Machine-learning estimates, not calculations

TiN(100)/TaRu(101) stack / ML-predicted r2SCAN+rVV10 / interfacial work of separation 3.4 J m⁻²
HfB2(10-11)/CuAu(101) stack / ML-predicted r2SCAN+rVV10 / interfacial work of separation 2.93 J m⁻²
InGaSb2(100) [zincblende (110)]/CdTe(110) stack / ML-predicted r2SCAN+rVV10 / interfacial work of separation 0.92 J m⁻²
Cr3Si(100)/Zn(0001) stack / ML-predicted r2SCAN+rVV10 / interfacial work of separation 2.92 J m⁻²
ScNi2(110)/AuSn4(010) stack / ML-predicted r2SCAN+rVV10 / interfacial work of separation 2.81 J m⁻²
TiB2(0001)/Ni(111) stack / ML-predicted r2SCAN+rVV10 / interfacial work of separation 5.81 J m⁻²
I4/m Nb4N5(100) on Pmn21 WTe2(001) / ML-predicted r2SCAN+rVV10 / interfacial work of separation 0.86 J m⁻²
Ti3InN(100)/Hf2N2S(0001) stack / ML-predicted r2SCAN+rVV10 (remark: this method failed a lab check: work of separation) / interfacial work of separation 3.03 J m⁻²
Ru(0001)/BeO(10−10) interface / ML-predicted r2SCAN+rVV10 (remark: this method failed a lab check: a work of adhesion's change between two substrates) / interfacial work of separation 0.9 J m⁻²
Fm-3m TaN(100) on Pnma Nb2C(100) / ML-predicted r2SCAN+rVV10 / interfacial work of separation 3.79 J m⁻²
Pb(100)/TaAs2(10-1) stack / ML-predicted r2SCAN+rVV10 / interfacial work of separation 0.91 J m⁻²
Ni2B(110)/V3B4(001) stack / ML-predicted r2SCAN+rVV10 / interfacial work of separation 4.96 J m⁻²
Co2MnSi(111)/Ta(110) stack / ML-predicted r2SCAN+rVV10 / interfacial work of separation 4.86 J m⁻²
YRh2(110)/InSe(0001) (P-6m2) stack / ML-predicted r2SCAN+rVV10 (remark: this method failed a lab check: work of separation) / interfacial work of separation 1.52 J m⁻²
Pm-3m Ca3SnO(110) on Cmcm TlI(010) / ML-predicted r2SCAN+rVV10 / interfacial work of separation 0.68 J m⁻²
Pm-3m NiAl(110) on Cmcm CaTi2O4(001) / ML-predicted r2SCAN+rVV10 / interfacial work of separation 1.77 J m⁻²
P63/mmc Mg(0001) on Pnnm InS(010) / ML-predicted r2SCAN+rVV10 (remark: this method failed a lab check: work of separation) / interfacial work of separation 1.24 J m⁻²
ScPt3(100)/hexagonal ZnS(10-10) stack / ML-predicted r2SCAN+rVV10 (remark: this method failed a lab check: work of separation) / interfacial work of separation 1.64 J m⁻²
As2Te3(201)/FeSi(100) stack / ML-predicted r2SCAN+rVV10 / interfacial work of separation 1.67 J m⁻²
Be(0001)/V2GaC(10-10) stack / ML-predicted r2SCAN+rVV10 / interfacial work of separation 2.14 J m⁻²
NiSb(0001)/tetragonal MoO2(001) stack / ML-predicted r2SCAN+rVV10 / interfacial work of separation 2.42 J m⁻²
P63/mmc WSe2(0001) on P63/mmc GaS(0001) / ML-predicted r2SCAN+rVV10 / interfacial work of separation 0.26 J m⁻²
Cr2AlC(0001)/CoPt(001) stack / ML-predicted r2SCAN+rVV10 / interfacial work of separation 5.65 J m⁻²
P63/mmc Zr2N2S(0001) on Pn-3m SiC2N4(111) / ML-predicted r2SCAN+rVV10 / interfacial work of separation 1.4 J m⁻²